Machine-learning estimates, not calculations

ML-estimated HSE06 gives one Lu atom in place of a host Ge atom as a nearest neighbour of substitutional Be on the Ge site in rutile GeO2 (remark: shallow levels aren't counted) a ε(-1/-2) − E_V of 1.72 eV.

ML-predicted HSE06 predicts that C on the W sublattice paired with Ti on the W sublattice at nearest-neighbour distance in 2H-WSe2 (space group P63/mmc) (remark: shallow levels aren't counted) has a transition level above valence band (-1/-2) of 0.71 eV.

ML-predicted HSE06 gives the first-neighbour pair formed by Zn on the Si sublattice and the H interstitial in β-Si3N4 a binding energy evaluated at the conduction band's bottom of -0.88 eV.

surrogate HSE06 predicts that lutetium replacing a tin atom next to tantalum substituting for tin in rutile SnO2 (remark: shallow levels aren't counted) has a ε(+1/0) referenced to the valence band edge of 0.35 eV.